Surrogate-model predictions

surrogate r²SCAN+rVV10 gives Pnma IrSi(010) on Pm-3m ThTe(111) a work of separation (WoS) of 3.1 J/m².
surrogate r²SCAN+rVV10 gives Immm RbO(011) grown on R$\bar{3}$m Ba$_3$P$_2$O$_8$(0001) a work of separation (WoS) of 0.3 J/m².
surrogate r²SCAN+rVV10 predicts that Pm$\bar{3}$m RuAl(100) grown on Cmcm V$_2$B$_3$(111) has a work of separation (WoS) of 5.4 J/m².
surrogate r²SCAN+rVV10 gives Pm$\bar{3}$m NdCd(100) grown on Pnma PtSi(011) a work of separation (WoS) of 3.2 J/m².
surrogate r²SCAN+rVV10 predicts that C2/c LuNbO$_4$(010) grown on R$\bar{3}$m Bi$_2$Se$_3$(0001) has a work of separation (WoS) of 0.3 J/m².
surrogate r²SCAN+rVV10 gives Fm$\bar{3}$m Al(100) grown on Pm$\bar{3}$m ZrRu(111) a work of separation (WoS) of 4.4 J/m².
surrogate r²SCAN+rVV10 predicts that Pm$\bar{3}$n Nb$_3$Sn(110) grown on P$\bar{3}$m1 Sb$_2$Te(0001) has a work of separation (WoS) of 3.1 J/m².
surrogate r²SCAN+rVV10 gives P6$_3$/mmc Ti(0001) grown on Pbcn CaNb$_2$O$_6$(100) (remark: this method failed a lab check: work of separation) a work of separation (WoS) of 0.8 J/m².
surrogate r²SCAN+rVV10 predicts that Pm$\bar{3}$m HoRh(100) grown on P6$_3$/mmc Nb$_2$AlC(0001) has a work of separation (WoS) of 4.6 J/m².
surrogate r²SCAN+rVV10 predicts that Fm$\bar{3}$m Cu(111) grown on Pnma NiGe(001) has a work of separation (WoS) of 2.7 J/m².
surrogate r²SCAN+rVV10 predicts that I4$_1$/amd Sn(100) grown on P4/nmm LaCuOS(001) (remark: this method failed a lab check: work of separation) has a work of separation (WoS) of 1.3 J/m².
surrogate r²SCAN+rVV10 gives R$\bar{3}$c Ga$_2$O$_3$(10$\bar{1}$1) grown on Pnma SrCaSi(100) a work of separation (WoS) of 2.3 J/m².
surrogate r²SCAN+rVV10 gives P6/mmm HfB$_2$(0001) grown on Fm$\bar{3}$m Cs$_2$GeF$_6$(111) (remark: this method failed a lab check: work of separation) a work of separation (WoS) of 2 J/m².
surrogate r²SCAN+rVV10 predicts that P4/nmm BaHCl(001) grown on P4/nmm AcOCl(001) has a work of separation (WoS) of 0.6 J/m².
surrogate r²SCAN+rVV10 predicts that the Zr-terminated orthorhombic perovskite-structured SrZrO$_3$(010)/Ag(001) interface (remark: this method failed a lab check: a work of adhesion's change between two substrates) has an interfacial cleavage energy of 0.9 J/m².
surrogate r²SCAN+rVV10 predicts that R$\bar{3}$m CdCN$_2$(01$\bar{1}$2) grown on R$\bar{3}$m RbDyS$_2$(0001) has a work of separation (WoS) of 0.2 J/m².
surrogate r²SCAN+rVV10 gives I4/mmm Pa(110) grown on P$\bar{6}$m2 NbN(10$\bar{1}$1) a work of separation (WoS) of 4 J/m².
surrogate r²SCAN+rVV10 predicts that P2$_1$/c Pt$_5$Se$_4$(001) grown on P$\bar{6}$m2 ZrTe(11$\bar{2}$0) has a work of separation (WoS) of 1.5 J/m².
surrogate r²SCAN+rVV10 predicts that Im-3m K(100) on P42/nmc ZrO2(001) (remark: this method failed a lab check: work of separation) has a work of separation (WoS) of 0.6 J/m².
surrogate r²SCAN+rVV10 gives the FeB-structured TiSi(210)/Ir(111) interface (remark: this method has passed no lab check, and failed one on pairs that react) an interfacial cleavage energy of 4.6 J/m².
surrogate r²SCAN+rVV10 predicts that Pbam Ru5Si3(110) on Pm-3m TlBr(110) (remark: this method failed a lab check: work of separation) has a work of separation (WoS) of 1.3 J/m².
surrogate r²SCAN+rVV10 gives Fm$\bar{3}$m TaC(100) grown on Fm$\bar{3}$m Rh(110) a work of separation (WoS) of 3.6 J/m².
surrogate r²SCAN+rVV10 gives Al(001) on YVO4(100) (zircon structure) (remark: this method failed a lab check: a work of adhesion's change between two substrates) an interfacial cleavage energy of 0.8 J/m².
surrogate r²SCAN+rVV10 predicts that P$\bar{3}$m1 PdTe$_2$(0001) grown on Pm$\bar{3}$m CoAl(110) has a work of separation (WoS) of 1.8 J/m².
surrogate r²SCAN+rVV10 predicts that Fm$\bar{3}$m TiC(100) grown on Cmc2$_1$ MoP$_2$(010) has a work of separation (WoS) of 1.8 J/m².
surrogate r²SCAN+rVV10 predicts that Pm$\bar{3}$m FeRh(100) grown on Immm V$_3$B$_4$(001) has a work of separation (WoS) of 6.9 J/m².
surrogate r²SCAN+rVV10 gives Fd-3m LaNi2(111) on R-3m KErS2(10-14) (remark: this method failed a lab check: work of separation) a work of separation (WoS) of 1.3 J/m².
surrogate r²SCAN+rVV10 predicts that Pnma IrGe(011) grown on Fm$\bar{3}$m LiF(100) (remark: this method failed a lab check: work of separation) has a work of separation (WoS) of 0.4 J/m².
surrogate r²SCAN+rVV10 predicts that P$\bar{3}$m1 MgBr$_2$(0001) grown on Fm$\bar{3}$m Li$_2$O(111) has a work of separation (WoS) of 0.2 J/m².
surrogate r²SCAN+rVV10 gives Pm$\bar{3}$n V$_3$Ge(100) grown on Fm$\bar{3}$m Ag(100) a work of separation (WoS) of 2.4 J/m².
surrogate r²SCAN+rVV10 predicts that P63/mmc PtSb(10-10) on Pm-3m RbAu(100) (remark: this method failed a lab check: work of separation) has a work of separation (WoS) of 1 J/m².
surrogate r²SCAN+rVV10 predicts that Na(110) on Al-ended AlB2(0001) (aluminium diboride structure) (remark: this method has passed no lab check, and failed one on pairs that react) has an interfacial cleavage energy of 1 J/m².